Ga$_{2}$BeSe$_{4}$ (No. 111) / ML-r²SCAN+rVV10 shifted to the HSE06 gap / refractive index perpendicular to the c axis at 589 nm: 2.8
ZnLaAsO (No. 166) / ML-r²SCAN+rVV10 shifted to the HSE06 gap / refractive index perpendicular to the c axis at 589 nm: 3.3